A fitted model's guesses for possibly hypothetical materials (not simulated directly).

ML-DFT-r2SCAN run on amorphous Ni87Si13 oxide (remark: a learned potential made the glass) finished: static dielectric constant = 10.8
ML-DFT-r2SCAN run on melt-quenched amorphous Zr32.8Al3.2O51.2N12.8 (remark: a learned potential made the glass) finished: static dielectric constant = 25.3
ML-DFT-r2SCAN run on melt-quenched amorphous Si-Ti-Zn-O (cation ratio Si:Ti:Zn = 57:25:18) (remark: a learned potential made the glass) finished: static dielectric constant = 7.6
ML-DFT-r2SCAN run on amorphous Se46Zn28Ga26 oxide (remark: a learned potential made the glass) finished: static dielectric constant = 9.5
ML-DFT-r2SCAN run on amorphous As22Sb24Ge4Se50 (remark: a learned potential made the glass) finished: static dielectric constant = 18.7
ML-DFT-r2SCAN run on melt-quenched amorphous Ti-Mg-Sc-Zr-O (cation ratio Ti:Mg:Sc:Zr = 66:21:10:3) (remark: a learned potential made the glass) finished: static dielectric constant = 25.0
ML-DFT-r2SCAN run on melt-quenched amorphous Ta-Si-Zr-Al-O (cation ratio Ta:Si:Zr:Al = 41:36:12:11) (remark: a learned potential made the glass) finished: static dielectric constant = 9.9
ML-DFT-r2SCAN run on melt-quenched amorphous Si-Al-O (cation ratio Si:Al = 50:50) (remark: a learned potential made the glass) finished: static dielectric constant = 5.65